Machine-learning estimates for materials that may not exist (not calculations).

Calculations on the (100) surface plane of cubic niobium oxide (Nb2O5) in Fm-3m, no. 225 with ML-RPBE yield an adsorption energy of H by RPBE of -0.14 eV.